Surrogate-model predictions for possibly hypothetical materials.

Within ML-DFT-HSE06, amorphous Sc48Y32Ti13Si7 oxide (remark: a learned potential made the glass) is found to have an estimated gap with tail states of 4.66 eV.

Within ML-r2SCAN+D3, a-Te0.55Si0.36As0.06S0.03 (remark: a learned potential made the glass) is found to have a formation energy of 0.00 eV/atom.

Within ML-DFT-r2SCAN, La3CoRu (No. 11) is found to have an estimated band gap of 0.00 eV.

a β-Al0.5Ga1.5O3/β-Al0.75In0.25GaO3 heterostructure (substrate: β-In0.25Ga1.75O3(010)) was studied in an ML model of a dielectric-dependent hybrid + spin-orbit coupling (remark: this method failed a lab check), where its electron barrier from the first layer into the second equals 0.08 eV.

amorphous SiO2/HfO2 with a mixed-oxide dipole layer (75% Al, 25% Ac) was studied in ML-DFT-r2SCAN (remark: a learned potential made the glass; this method failed a lab check; the HfO2 is largely crystalline), where its threshold shift equals -0.141 V.

a film of Bi(0001) on paratellurite-structured TeO2(101) was studied in ML-r2SCAN+rVV10 (remark: this method failed a lab check), where its work of separation equals 0.28 J/m².

The (001) surface of CoSbSe (P21/c) was studied in ML-r2SCAN+rVV10, where its surface energy equals 1.02 J/m2.

amorphous SiO2/HfO2 with a mixed-oxide dipole layer (75% Al, 25% P) was studied in ML-DFT-r2SCAN (remark: a learned potential made the glass; this method failed a lab check; the HfO2 is largely crystalline), where its threshold shift equals 0.055 V.